Surrogate-model predictions

estimated r2SCAN+rVV10 run on P63/mmc Zr2InN (0001)/C2/c Ta2O5 (100) junction (remark: this method failed a lab check: work of separation) finished: W_sep = 2.95 J m-2
estimated r2SCAN+rVV10 run on I41/amd TiO2 (112)/P63/m Sr3GaN3 (0001) junction finished: W_sep = 0.89 J m-2
estimated r2SCAN+rVV10 run on Pm-3m LaB6 (111)/Fm-3m Tl2PtCl6 (111) junction (remark: this method failed a lab check: work of separation) finished: W_sep = 0.64 J m-2
estimated r2SCAN+rVV10 run on I4/mmm Li2CN2 (101)/P42/nmc ZrO2 (101) junction finished: W_sep = 0.8 J m-2